Mg3La on ZnO(0001) by ML-r2SCAN -> interfacial energy σ -6.90 J m⁻²
In2AsP(001) covered by ScPt by ML-r2SCAN -> interfacial energy σ 0.19 J m⁻²
TaPt2 on Si(110) by ML-r2SCAN -> interfacial energy σ 0.14 J m⁻²
AlP(001) covered by MgLa by ML-r2SCAN -> interfacial energy σ -1.03 J m⁻²
MgAg on F-terminated diamond(001) by ML-r2SCAN -> interfacial energy σ -3.27 J m⁻²
TaAl3 on Si(001) by ML-r2SCAN -> interfacial energy σ 1.25 J m⁻²
CdSe(0001) covered by VGe2 by ML-r2SCAN -> interfacial energy σ 0.94 J m⁻²
Si(110) covered by Zr5Pb3 by ML-r2SCAN -> interfacial energy σ -0.18 J m⁻²
GaSb(001) covered by W by ML-r2SCAN -> interfacial energy σ 1.87 J m⁻²
Si(111) covered by TiPt3, with Te segregation by ML-r2SCAN -> interfacial energy σ 0.36 J m⁻²
Si(111) covered by Pt7Cu, with Ga segregation by ML-r2SCAN -> interfacial energy σ -2.66 J m⁻²
CdTe(110) covered by RhIn by ML-r2SCAN -> interfacial energy σ 0.74 J m⁻²
YCu5 on 6H-SiC(0001) by ML-r2SCAN -> interfacial energy σ 1.37 J m⁻²
Si(001) covered by CuS by ML-r2SCAN -> interfacial energy σ 0.18 J m⁻²
BeTe(110) covered by AuGa by ML-r2SCAN -> interfacial energy σ 0.73 J m⁻²
ZrNi on AlN(000-1) by ML-r2SCAN -> interfacial energy σ 1.83 J m⁻²
Ge(110) covered by Ni2P by ML-r2SCAN -> interfacial energy σ 0.78 J m⁻²
CdS(0001) covered by V3Ir by ML-r2SCAN -> interfacial energy σ 0.81 J m⁻²
AlGaN2(10-10) covered by TiSe by ML-r2SCAN -> interfacial energy σ 0.51 J m⁻²
Si(110) covered by TaPd3, with Mg segregation by ML-r2SCAN -> interfacial energy σ 0.06 J m⁻²
InAlAs2(110) covered by Gd by ML-r2SCAN -> interfacial energy σ -3.04 J m⁻²
GaSb(110) covered by PtZn by ML-r2SCAN -> interfacial energy σ 0.58 J m⁻²
6H-SiC(0001) covered by Rh2Sn by ML-r2SCAN -> interfacial energy σ 0.75 J m⁻²
Er3Si5 on H-terminated diamond(001) by ML-r2SCAN -> interfacial energy σ 1.50 J m⁻²